crystal, space group, system, method, remark, result
CsRbCuN4O12, No. 14, "Cs_i migration, ion charge: 1, path: the easiest", ML-HSE06 on a learned potential's paths, -, diffusion energy barrier 0.51 eV
TaV2Se4S2, No. 160, -, ML-r2SCAN meta-GGA, -, resistivity ρ at 300 K 135 μΩ-cm
Sc4AlSe3, No. 221, -, ML-r2SCAN meta-GGA, -, ħω_p 3.44 eV
amorphous Si68Al32 oxynitride with 36% N, -, -, ML-HSE06 hybrid DFT, a learned potential made the glass, predicted electronic gap counting tail states 4.61 eV
N4H8Cl2ZnO2, C2/c, -, ML-HSE06 hybrid DFT, -, predicted Eg 5.82 eV
ZnZrO3, Amm2, "O migration by the vacancy mechanism, charge: -2, path: the easiest", ML-HSE06 on a learned potential's paths, -, diffusion energy barrier 0.71 eV
InP, No. 216, v_In, ML-r2SCAN with HSE06 band edges, further charges may be stable, (0/1-) thermodynamic transition level above the valence band edge 0.98 eV
Ba2CaFe2O6, No. 11, -, ML-HSE06 hybrid DFT, -, ε∞ 3.93
HfO2 (111), No. 62, from the bulk band edges, ML-r2SCAN meta-GGA, -, valence band maximum below the vacuum level 7.18 eV
palmierite-type Sr3(VO4)2, -, Va_Sr, ML-HSE06 hybrid DFT, further charges may be stable, (0/1-) thermodynamic transition level above the valence band edge 0.85 eV
LaLuO3 (001) (Pnma)/InGaSb2 (100) (P-4m2) [zincblende (110)] heterojunction, -, -, ML-r2SCAN+rVV10 with HSE06 band edges, -, valence-band offset (film minus the substrate) -2.81 eV
Ni4Pt7 (101), No. 2, -, ML-r2SCAN meta-GGA, -, electron work function 5.05 eV
In0.41Zn0.35Mg0.24O1.21 glass, -, -, ML-r2SCAN meta-GGA, a learned potential made the glass, dielectric constant κ (static) 13.5
Sr8PtSi2O14, No. 5, "v_O⁰, O-rich", ML-r2SCAN meta-GGA, -, E_form 2.86 eV
P4/mmm Ba2Nb5O9(001) on C2/m AlWO4(20-1), -, -, ML-r2SCAN+rVV10, this method failed a lab check, work of separation 1.34 J m-2
NaCd2AlO4, I41/amd, at 300 K, ML-r2SCAN meta-GGA, -, kL (no isotope scattering) 5.0 W/mK
junction between AlGaAs (Al fraction 0.875) and In0.1875Al0.6875Ga0.125As0.375Sb0.625 (substrate: GaAs(110)), -, -, ML-HSE06 + SOC, this method failed a lab check, conduction-band offset (second layer minus the first layer) -0.21 eV
BaPbN3F15, No. 148, -, ML-r2SCANh, -, ε∞ 2.18
Pd (111) on YVO4 (100), -, -, ML-r2SCAN+rVV10 with HSE06 band edges, -, electron Schottky barrier 0.81 eV
Sc2Ta4In3C3, R-3, -, ML-HSE06 hybrid DFT, -, predicted Eg 0.00 eV
Rh3ZnSn5, No. 44, -, ML-r2SCAN meta-GGA, -, predicted Eg 0.00 eV
RuSbO4, P21/c, -, ML-r2SCAN meta-GGA, -, K0 229 GPa
Ba3Au(CO3)F7 (100), No. 63, from the bulk band edges, ML-r2SCAN meta-GGA, -, valence band maximum below the vacuum level 6.54 eV
RuZn3–GaN (0001) interface, -, -, ML-r2SCAN meta-GGA, -, γ_int 1.32 J m-2